Estimated by a model fitted to DFT

surrogate HSE06 gives Mn on the Al site next to a Si atom occupying an O site in theta-Al2O3 a reaction energy gain for Mn_Al(-1) + Si_O(0) → Mn_Al–Si_O(-1) of 0.91 eV.